Machine-learning estimates for known or invented materials (not first-principles results).

## triclinic Sc₇Ti₁₂MoO₄₈ [No. 1]
ML-r2SCAN results
shear modulus: 46 GPa